Crystal  Symmetry  Functional  Result
InGaP$_2$S$_8$  P222, no. 16  ML-r2SCAN+rVV10, quasi-harmonic to first order  r²SCAN orientation-averaged coefficient of linear thermal expansion at 300 K 15.8 ppm/°C
HgS  P63mc  ML-r2SCAN+rVV10  orientation-averaged linear expansion coefficient α(300 K) 3.9 ppm/°C
Y2Sc2Hg2O  I4/mmm  ML-r2SCAN, quasi-harmonic to first order  r²SCAN orientation-averaged coefficient of linear thermal expansion at 300 K 11.4 ppm/°C
yttrium tantalate  Cmcm, no. 63  ML-r2SCAN, quasi-harmonic to first order  r²SCAN orientation-averaged coefficient of linear thermal expansion at 300 K 3.0 ppm/°C
MgO2  Pa-3  ML-r²SCAN  orientation-averaged linear expansion coefficient α(300 K) 8.7 ppm/°C
Ba$_3$CO$_5$  I4/mcm, no. 140  ML-r²SCAN  orientation-averaged linear expansion coefficient α(300 K) 18.7 ppm/°C
NiPb  P6$_3$/mmc, no. 194  ML-r2SCAN, quasi-harmonic to first order  r²SCAN orientation-averaged coefficient of linear thermal expansion at 300 K 14.6 ppm/°C
Ca2Ta2Cr6O19  P-4  ML-r2SCAN+U  orientation-averaged linear expansion coefficient α(300 K) 6.5 ppm/°C
Fe5Ir3Ge2  Pcca  ML-r2SCAN, quasi-harmonic to first order  r²SCAN orientation-averaged coefficient of linear thermal expansion at 300 K 10.9 ppm/°C
hafnium germanate  I4$_1$/amd, no. 141  ML-r2SCAN, quasi-harmonic to first order  r²SCAN orientation-averaged coefficient of linear thermal expansion at 300 K 2.9 ppm/°C
Mn$_2$Ti$_3$N$_5$  P4/nmm, no. 129  ML-r²SCAN  orientation-averaged linear expansion coefficient α(300 K) 9.0 ppm/°C
BaMgZn$_2$Si$_2$  P$\bar{3}$m1, no. 164  ML-r2SCAN, quasi-harmonic to first order  r²SCAN orientation-averaged coefficient of linear thermal expansion at 300 K 16.7 ppm/°C
Hf2Mn  I4/mmm  ML-r2SCAN, quasi-harmonic to first order  r²SCAN orientation-averaged coefficient of linear thermal expansion at 300 K 7.8 ppm/°C
Hf$_3$ZrNb$_2$Sc$_2$  Pmmm, no. 47  ML-r2SCAN, quasi-harmonic to first order  r²SCAN orientation-averaged coefficient of linear thermal expansion at 300 K 7.7 ppm/°C
Cs$_2$KPaSe$_4$  P2/m, no. 10  ML-r²SCAN  orientation-averaged linear expansion coefficient α(300 K) 21.1 ppm/°C
Sc16Ta7As16WN8  I212121  ML-r2SCAN, quasi-harmonic to first order  r²SCAN orientation-averaged coefficient of linear thermal expansion at 300 K 8.1 ppm/°C
Mg$_3$Nb$_6$O$_{11}$  P$\bar{3}$m1, no. 164  ML-r²SCAN  orientation-averaged linear expansion coefficient α(300 K) 5.4 ppm/°C
Ca12P5N2  C2/m  ML-r2SCAN, quasi-harmonic to first order  r²SCAN orientation-averaged coefficient of linear thermal expansion at 300 K 13.3 ppm/°C
Si$_2$As$_2$O$_7$  Fdd2, no. 43  ML-r2SCAN+U  orientation-averaged linear expansion coefficient α(300 K) 9.8 ppm/°C
La$_3$O$_4$At  Pnc2, no. 30  ML-r2SCAN, quasi-harmonic to first order  r²SCAN orientation-averaged coefficient of linear thermal expansion at 300 K 10.4 ppm/°C
Ba$_{16}$SnGe$_7$Se$_4$S$_{28}$  P2$_1$/c, no. 14  ML-r2SCAN, quasi-harmonic to first order  r²SCAN orientation-averaged coefficient of linear thermal expansion at 300 K 16.2 ppm/°C
MoPd  P6$_3$/mmc, no. 194  ML-r²SCAN  orientation-averaged linear expansion coefficient α(300 K) 8.8 ppm/°C
dicobalt nitride  Pnnm, no. 58  ML-r2SCAN, quasi-harmonic to first order  r²SCAN orientation-averaged coefficient of linear thermal expansion at 300 K 13.5 ppm/°C
calcium digermanide  Cmcm, no. 63  ML-r²SCAN  orientation-averaged linear expansion coefficient α(300 K) 18.7 ppm/°C
Mg$_2$RhIn$_2$  Ibam, no. 72  ML-r²SCAN  orientation-averaged linear expansion coefficient α(300 K) 15.8 ppm/°C
WC-type molybdenum phosphide  -  ML-r²SCAN  orientation-averaged linear expansion coefficient α(300 K) 5.8 ppm/°C
MgZnSi  F$\bar{4}$3m, no. 216  ML-r²SCAN  orientation-averaged linear expansion coefficient α(300 K) 14.7 ppm/°C
ZrNi$_4$Ag  F$\bar{4}$3m, no. 216  ML-r²SCAN  orientation-averaged linear expansion coefficient α(300 K) 10.5 ppm/°C
La$_2$FeAgC  P4/mmm, no. 123  ML-r2SCAN, quasi-harmonic to first order  r²SCAN orientation-averaged coefficient of linear thermal expansion at 300 K 8.9 ppm/°C
InGaSb$_2$  I$\bar{4}$2d, no. 122  ML-r²SCAN  orientation-averaged linear expansion coefficient α(300 K) 6.6 ppm/°C
La6Ge5  R-3c  ML-r²SCAN  orientation-averaged linear expansion coefficient α(300 K) 11.9 ppm/°C
CaGaAs  Pnma, no. 62  ML-r2SCAN, quasi-harmonic to first order  r²SCAN orientation-averaged coefficient of linear thermal expansion at 300 K 15.9 ppm/°C